# Surrogate-model predictions for materials that may not exist (not calculations)

(11-20)-oriented NiZn2O3 surface [P3m1, trigonal] by ML-DFT-r2SCAN → IP 5.30 eV
non-crystalline Hf29.2B10.8O30.6N29.4 by ML-r²SCAN+rVV10 (remark: a learned potential made the glass) → E_form -2.46 eV atom⁻¹
HfCu4Zn [C2/m, monoclinic] by ML-DFT-r2SCAN → enthalpy of formation -0.13 eV atom⁻¹
single-layer PdSe2 in contact with ZrSiTe by ML-r²SCAN+rVV10 → unrelaxed separation energy per unit area 0.29 J/m^2
film of BaMoO3(100) on CaP(10-10) by ML-r²SCAN+rVV10 (remark: this method failed a lab check) → work of separation 1.86 J/m^2
monolayer BiOBr on Pd(110) by ML-r²SCAN+rVV10 → unrelaxed separation energy per unit area 0.84 J/m^2
HfSnO4 [Cmmm], Cl on O's site by ML-DFT-HSE06 (remark: further charges may be stable) → transition level ε(+1/0) measured from the VBM 4.04 eV
AlCu2SiSe4 [P-1, triclinic] by ML-r²SCANh → estimated bandgap 1.98 eV
(001)-oriented Rh9Ga8As2 surface [P-1, triclinic] by ML-DFT-r2SCAN → E_surf 1.00 J/m^2
(20-1)-oriented Sb2As2OSe2S3 surface [C2/m, monoclinic] by ML-DFT-r2SCAN → IP 5.44 eV
ZrTi2Rh9 [P-4m2, tetragonal] by ML-DFT-r2SCAN → average linear thermal expansion coefficient at 300 K 8.5 ppm/°C
GaP0.4375As0.5625/AlP heterojunction on a (001) GaAs substrate by ML-HSE06 + SOC (remark: this method failed a lab check) → conduction band lineup (second layer measured from the first layer) -0.58 eV
BaNaTl2CrGaO8 [Cc, monoclinic] by ML-DFT-r2SCAN → electron effective mass 2.01 mₑ
strontium hafnium sulfide (SrHfS3) [R-3m, rhombohedral] by ML-DFT-r2SCAN → static relative permittivity 29.6
Zn4Te3Se [P-43m, cubic], nitrogen dopant on a selenium site (N_Se) by ML-DFT-HSE06 (remark: further charges may be stable) → transition level ε(0/-1) measured from the VBM 0.08 eV
AlMgVO4 [Cmcm], (001) surface, from the bulk band edges by ML-DFT-HSE06 → IP 5.57 eV
TiN(001) deposited on MgTiO3(0001) by ML-r²SCAN+rVV10 with HSE06 band edges → barrier height ΦBn 0.73 eV
(001)-oriented HgSi2Cl2 surface [P-1, triclinic] by ML-r²SCAN+D4 → E_surf 0.09 J/m^2
a-HfO2/HfIr3 interface, with 4.5 O/nm² at the interface by ML-DFT-r2SCAN (remark: a learned potential made the glass) → unrelaxed interfacial separation energy per unit area 3.71 J/m^2
Sr3CuTa2O9 [C2/m], (10-1) surface, from the bulk band edges by ML-DFT-HSE06 → IP 6.71 eV
NiAl(110) deposited on TiO2-ended SrTiO3(001) by ML-r²SCAN+rVV10 (remark: this method failed a lab check) → work of separation 1.30 J/m^2
RuAu2Al4 [I4/mmm] by ML-DFT-r2SCAN → plasma frequency ωp 5.40 eV
Co2Si(001) on MgCN2(01-12), lattice match 2 by ML-r²SCAN+rVV10 with HSE06 band edges (remark: this method failed a lab check) → barrier height ΦBn 2.64 eV
NaLiZn2Cl6 [C2/c, monoclinic] by ML-DFT-r2SCAN → electronic dielectric permittivity εel (r2SCAN meta-GGA) 2.76
non-crystalline gallium-germanium-arsenic-sulfur (10 at.% Ga, 13 at.% Ge, 21 at.% As and 56 at.% S) by ML-DFT-HSE06 (remark: a learned potential made the glass) → estimated band gap excluding tail states 2.54 eV
β-Al0.25In0.5Ga1.25O3/β-Ga0.5Al1.5O3 heterojunction on a (−201) β-AlGaO3 substrate by an ML model of a dielectric-dependent hybrid + SOC (remark: this method failed a lab check) → valence band lineup (first layer measured from the second layer) 0.85 eV
K2Ag [P-3m1] by ML-DFT-r2SCAN → incompressibility 8.0 GPa
K2Sr3Gd2H12S13 [Cm, monoclinic], vacant sulfur site (Va_S), at the defect's most favorable μ limit by ML-r²SCAN with HSE06 band edges (remark: further charges may be stable) → formation energy with the Fermi level at midgap 1.81 eV
Li7Zr7Be6Co16B3 [P1, triclinic] by ML-DFT-r2SCAN (remark: without LO-TO splitting) → ω_max(Γ) 827 cm⁻¹
CaPdO3 [C2221], (010) surface, from the bulk band edges by ML-DFT-r2SCAN → IP 5.73 eV
amorphous Si62K33Ca5 oxide by ML-DFT-r2SCAN (remark: a learned potential made the glass) → static k value 5.96
Sr9Y3Ga2S8 [Immm] by ML-DFT-HSE06 → estimated bandgap 0.00 eV